Machine-learning estimates, not calculations

Task: estimate the ML-predicted r2SCAN+rVV10 result for Fd-3m LaRh2(111) on Fd-3m Si(110) (remark: this method failed a lab check: work of separation).
Answer: separation work 2.94 J/m^2

Q: What does ML-predicted r2SCAN+rVV10 give for the cubic YZn(100)/hexagonal LaGa2(10-11) interface?
A: The separation work is 2.08 J/m^2.

Q: What does ML-predicted r2SCAN+rVV10 give for the cubic MgPd(100)/tetragonal ZrSiS(001) interface?
A: The separation work is 1.49 J/m^2.

Q: What does ML-predicted r2SCAN+rVV10 give for the cubic ZrRh3(100)/cubic TaN(100) interface?
A: The separation work is 3.95 J/m^2.

Task: estimate the ML-predicted r2SCAN+rVV10 result for the tetragonal MoSi2(001)/rhombohedral RbYS2(11-20) interface (remark: this method failed a lab check: work of separation).
Answer: separation work 0.95 J/m^2

Q: What does ML-predicted r2SCAN+rVV10 give for the CsCl-type NdZn(100)/cubic TiN(100) interface?
A: The separation work is 1.81 J/m^2.

Q: What does ML-predicted r2SCAN+rVV10 give for the CsCl-type NdCd(110)/double perovskite Ca3WO6(010) interface (remark: this method failed a lab check: work of separation)?
A: The separation work is 1.83 J/m^2.

Task: estimate the ML-predicted r2SCAN+rVV10 result for the hexagonal WB2(0001)/trigonal BeF2(10-10) interface (remark: this method failed a lab check: work of separation).
Answer: separation work 1.05 J/m^2

Task: estimate the ML-predicted r2SCAN+rVV10 result for Cmcm TaB(111) on R-3m PdCoO2(01-12).
Answer: separation work 3.16 J/m^2

Task: estimate the ML-predicted r2SCAN+rVV10 result for the cubic LaB6(111)/fcc Ni(111) interface.
Answer: separation work 3.05 J/m^2

Q: What does ML-predicted r2SCAN+rVV10 give for Pm-3m CuAu3(110) on P63/mmc Nb2GaC(0001)?
A: The separation work is 3.93 J/m^2.

Q: What does ML-predicted r2SCAN+rVV10 give for the cubic TiRu(111)/antifluorite Na2Te(111) interface (remark: this method failed a lab check: work of separation)?
A: The separation work is 1.09 J/m^2.

Q: What does ML-predicted r2SCAN+rVV10 give for the tetragonal ZrSiS(001)/hexagonal Tb(10-10) interface?
A: The separation work is 2.13 J/m^2.

Q: What does ML-predicted r2SCAN+rVV10 give for Fm-3m Co(100) on Fm-3m Co2MnGa(111)?
A: The separation work is 4.94 J/m^2.

Task: estimate the ML-predicted r2SCAN+rVV10 result for the hexagonal Nb3Se4(10-10)/hexagonal Cr2AlC(0001) interface.
Answer: separation work 2.12 J/m^2

Q: What does ML-predicted r2SCAN+rVV10 give for the cubic FeRh(100)/monoclinic ZrTe3(001) interface?
A: The separation work is 1.73 J/m^2.